Surrogate-model predictions

ZnAs (010)/Ba$_{3}$V$_{2}$O$_{8}$ (01$\bar{1}$2) stack / ML-estimated r²SCAN+rVV10 / work of separation (WoS): 0.68 J/m²
Sn (101)/ZrPtGe (001) stack / ML-estimated r²SCAN+rVV10 / work of separation (WoS): 2.29 J/m²
Nb$_{2}$C (201)/TcP$_{3}$ (100) stack / ML-estimated r²SCAN+rVV10 (remark: this method failed a lab check: work of separation) / work of separation (WoS): 3.25 J/m²
Rh (111)/W-terminated W$_{2}$B (001) (CuAl2 type) interface / ML-estimated r²SCAN+rVV10 (remark: this method has passed no lab check, and failed one on pairs that react) / interfacial cleavage energy: 6.26 J/m²
In (101)/Mo$_{2}$N (101) (anti-anatase type) interface / ML-estimated r²SCAN+rVV10 (remark: this method has passed no lab check, and failed one on pairs that react) / interfacial cleavage energy: 2.19 J/m²
Mg (10$\bar{1}$1)/ScNbO$_{4}$ (110) stack / ML-estimated r²SCAN+rVV10 (remark: this method failed a lab check: work of separation) / work of separation (WoS): 1.07 J/m²
Al$_{3}$Sc (111)/Mg-terminated KMgF$_{3}$ (001) (cubic perovskite type) interface / ML-estimated r²SCAN+rVV10 (remark: this method failed a lab check: a work of adhesion's change between two substrates) / interfacial cleavage energy: 0.57 J/m²
YRh$_{2}$ (100)/Ru (10$\bar{1}$0) stack / ML-estimated r²SCAN+rVV10 / work of separation (WoS): 4 J/m²
Cr (110)/Mo-terminated MoB$_{2}$ (0001) (rhombohedral MoB$_{2}$ type) interface / ML-estimated r²SCAN+rVV10 (remark: this method has passed no lab check, and failed one on pairs that react) / interfacial cleavage energy: 4.71 J/m²
Ti(0001) on WO3(−101) (monoclinic tungsten trioxide structure) / ML-estimated r²SCAN+rVV10 (remark: this method failed a lab check: a work of adhesion's change between two substrates) / interfacial cleavage energy: 2.57 J/m²
Na (110)/Ni$_{3}$C (01$\bar{1}$2) stack / ML-estimated r²SCAN+rVV10 / work of separation (WoS): 1.71 J/m²
Na (111)/GdAlO$_{3}$ (110) stack / ML-estimated r²SCAN+rVV10 (remark: this method failed a lab check: work of separation) / work of separation (WoS): 0.88 J/m²
TaC (100)/Ru$_{4}$Si$_{3}$ (001) stack / ML-estimated r²SCAN+rVV10 / work of separation (WoS): 3.06 J/m²
P63/mmc Pm(0001) on Im-3m K(111) / ML-estimated r²SCAN+rVV10 / work of separation (WoS): 0.61 J/m²
Zr$_{3}$Te (110)/Pt (110) stack / ML-estimated r²SCAN+rVV10 / work of separation (WoS): 6.52 J/m²
Nb$_{2}$AlC (0001)/Pt (110) stack / ML-estimated r²SCAN+rVV10 / work of separation (WoS): 6.02 J/m²
P63/mmc WS2(0001) on R-3m MgB9N(0001) / ML-estimated r²SCAN+rVV10 / work of separation (WoS): 0.42 J/m²
Ba$_{2}$CaWO$_{6}$ (110)/NbRuSb (100) stack / ML-estimated r²SCAN+rVV10 / work of separation (WoS): 1.57 J/m²
DyH$_{2}$ (110)/Li (110) stack / ML-estimated r²SCAN+rVV10 / work of separation (WoS): 1.07 J/m²
Au (111)/Sb$_{2}$O$_{3}$ (100) (valentinite type) interface / ML-estimated r²SCAN+rVV10 (remark: this method failed a lab check: a work of adhesion's change between two substrates) / interfacial cleavage energy: 0.57 J/m²
Ra (100)/BeTe (100) stack / ML-estimated r²SCAN+rVV10 (remark: this method failed a lab check: work of separation) / work of separation (WoS): 0.96 J/m²
Ac (111)/Li$_{2}$CeN$_{2}$ (0001) stack / ML-estimated r²SCAN+rVV10 (remark: this method failed a lab check: work of separation) / work of separation (WoS): 0.47 J/m²
TaN (10$\bar{1}$0) [P$\bar{6}$m2]/Cu$_{2}$ZnSiTe$_{4}$ (110) stack / ML-estimated r²SCAN+rVV10 (remark: this method failed a lab check: work of separation) / work of separation (WoS): 0.68 J/m²
NbC (100)/hexagonal BN (0001) stack / ML-estimated r²SCAN+rVV10 (remark: this method failed a lab check: work of separation) / work of separation (WoS): 0.45 J/m²
Fm-3m LaTe(100) on P63/mmc Mo2GaC(0001) / ML-estimated r²SCAN+rVV10 / work of separation (WoS): 2.26 J/m²
Mo$_{3}$Si (110)/Ti$_{3}$Se$_{4}$ (10$\bar{1}$0) stack / ML-estimated r²SCAN+rVV10 / work of separation (WoS): 2.47 J/m²
Pt (111)/MoC (10$\bar{1}$1) (tungsten carbide type) interface / ML-estimated r²SCAN+rVV10 (remark: this method has passed no lab check, and failed one on pairs that react) / interfacial cleavage energy: 4.33 J/m²
HoTe (100)/Hf$_{3}$AlN (001) stack / ML-estimated r²SCAN+rVV10 / work of separation (WoS): 1.83 J/m²
C2/m Nb2Se(100) on Fm-3m NaI(100) / ML-estimated r²SCAN+rVV10 (remark: this method failed a lab check: work of separation) / work of separation (WoS): 0.48 J/m²
CoGe$_{2}$ (110)/CoF$_{2}$ (101) stack / ML-estimated r²SCAN+rVV10 (remark: this method failed a lab check: work of separation) / work of separation (WoS): 0.82 J/m²
P4/mbm V3B2(100) on R-3m RbNdSe2(10-14) / ML-estimated r²SCAN+rVV10 (remark: this method failed a lab check: work of separation) / work of separation (WoS): 1.64 J/m²
P63/mmc Ti2InN(0001) on Fm-3m MgO(100) / ML-estimated r²SCAN+rVV10 (remark: this method failed a lab check: work of separation) / work of separation (WoS): 0.97 J/m²